Properties predicted by machine learning:

ML-r²SCAN+U shifted to the HSE06 gap gives Sr4TiOsO8 (Cmmm) a photovoltaic efficiency limit of a 0.5 μm film from direct optical transitions of 9 %. ML-r²SCAN+U shifted to the HSE06 gap gives Na3FeTiO4(CO3) (P21/m) a photovoltaic efficiency limit of a 0.5 μm film from direct optical transitions of 0 %. ML-r²SCAN+rVV10 shifted to the HSE06 gap predicts that Ge4N4Po (P212121) has a photovoltaic efficiency limit of a 0.5 μm film from direct optical transitions of 20 %. ML-r²SCAN shifted to the HSE06 gap gives Ta9O21(AsO4) (Pm) a photovoltaic efficiency limit of a 0.5 μm film from direct optical transitions of 0 %. ML-r²SCAN+rVV10 shifted to the HSE06 gap predicts that C9H12Br2O5 (P21) has a photovoltaic efficiency limit of a 0.5 μm film from direct optical transitions of 0 %. ML-r²SCAN shifted to the HSE06 gap gives PbFCl-type NdSF a photovoltaic efficiency limit of a 0.5 μm film from direct optical transitions of 9 %. ML-r²SCAN+rVV10 shifted to the HSE06 gap gives C12H16Br2AuTa4O2 (P-1) a photovoltaic efficiency limit of a 0.5 μm film from direct optical transitions of 12 %. ML-r²SCAN+rVV10 shifted to the HSE06 gap predicts that LiInMgCl6 (P-31c) has a photovoltaic efficiency limit of a 0.5 μm film from direct optical transitions of 0 %.